All values below are estimates from a machine-learned model of what the named method would give, not calculations or measurements. Some random noise has been added.

The value we adopt for the ML-predicted HSE06 neutral-pair binding energy of one Co atom in an interstitial position and substitutional Ru on the Ge site side by side in SiGe (F-43m) is about 1.79 eV.
Going by ML-predicted HSE06, the neutral-state binding energy for Pd at a site normally held by Ge adjacent to Au substituting for Ge in SiGe, ordered as zinc blende (the real alloy is random) should be about -0.1 eV.
The ML-predicted HSE06 result for the pair binding energy (energy of the isolated neutral defects minus that of the neutral pair) of interstitial H in the first coordination shell of substitutional Cu in Ge is 1.7 eV.
Turning to the nearest-neighbour configuration of the Re_Ge substitutional defect and one Si atom in place of a host Ge atom in Ge (Fd-3m), the ML-predicted HSE06 pair dissociation energy (energy needed to split the neutral pair into isolated neutral defects) amounts to about 0.34 eV.
With exchange and correlation described by ML-predicted HSE06, the defect binding energy (pair and separate parts all uncharged, positive means bound) for a pair of adjacent defects in Si (Fd-3m) comprising one N atom in an interstitial position and an interstitial Ni atom is 1.41 eV.
At the ML-predicted HSE06 level, the neutral-pair binding energy for the Ba-on-Ge substitution and a single C interstitial side by side in SiGe, ordered as zinc blende (the real alloy is random) is 2.0 eV.
The interstitial trapping energy for silicon containing an interstitial O atom attached to the vacancy-centred PV cluster (remark: all defects neutral), according to ML-predicted HSE06, is about 2.94 eV.
At the ML-predicted HSE06 level, the defect-pair binding energy for the first-neighbour pair formed by the C interstitial and N on a host lattice site in Si (Fd-3m) (remark: all defects neutral) is 3.1 eV.
Within the ML-predicted HSE06 approximation, the overall binding energy for a vacancy decorated with one P and three In on adjacent substitutional sites in germanium (remark: all defects neutral) takes the value 4.3 eV.
The ML-predicted HSE06 data give the defect binding energy (pair and separate parts all uncharged, positive means bound) for the Se-on-Ge substitution and a single Nb interstitial in adjacent positions in the germanium lattice as about 1.7 eV.
As for the Ti interstitial trapped by a cluster of four B substituted next to a vacancy in germanium, the attachment energy (one extra neutral interstitial joining a neutral cluster, positive if bound) with ML-predicted HSE06 comes out at 4.3 eV.
Based on ML-predicted HSE06, the incremental binding energy (separate cluster and interstitial minus the combined complex, all neutral) for the defect in Si (Fd-3m) made by adding the Li_i defect to a vacancy decorated with three C on adjacent substitutional sites is estimated at about 3.00 eV.
The table lists the ML-predicted HSE06 association energy (energy released on pairing, with all species neutral) for the 1NN complex of Be on the Ge sublattice with a single Sn atom replacing Ge in SiGe as about 0.48 eV.
What does ML-predicted HSE06 give for the defect-pair binding energy of Co on the Si sublattice paired with Cl on the Si sublattice at nearest-neighbour distance in silicon (remark: all defects neutral)? 2.3 eV.
For the defect in germanium made by adding an extra Ru atom between lattice sites to a vacancy decorated with two P on adjacent substitutional sites, we find the ML-predicted HSE06 attachment energy (one extra neutral interstitial joining a neutral cluster, positive if bound) to be about 4.0 eV.
For reference, the ML-predicted HSE06 binding energy (energy released when two neutral defects form a neutral pair) for Hf at a site normally held by Si paired with Ni at a site normally held by Ge at nearest-neighbour distance in SiGe, ordered as zinc blende (the real alloy is random) is 1.5 eV.
